Machine-learning estimates, not calculations

We ran surrogate HSE06 on the Re-on-Hf substitution and an empty O lattice site side by side in monoclinic HfO2 (remark: shallow levels aren't counted) and found that its E(+1/0) − E_VBM is 3.76 eV.
When a nearest-neighbor pair of a Sr_C substitution and nitrogen at a carbon site in 4H-SiC [P63mc] is calculated with ML-HSE06 (remark: shallow levels aren't counted), the thermodynamic 0/-1 level above the valence band is 1.91 eV.
We ran estimated HSE06 on one As atom in place of a host O atom next to Si occupying one Al site in theta-Al2O3 and found that its binding energy of the complex formed via As_O(+1) + Si_Al(+1) → As_O–Si_Al(+2) is -0.27 eV.
When one Na atom in an interstitial position and an extra Be atom between lattice sites on neighbouring sites in wurtzite GaN is calculated with ML-HSE06 (remark: shallow levels aren't counted), the transition level above valence band (+3/+1) is 2.89 eV.
We ran estimated HSE06 on an extra Cu atom between lattice sites and the Mg_Si substitutional defect on neighbouring sites in α-quartz SiO2 [P3221] and found that its equilibrium binding energy at mid-gap is 2.9 eV.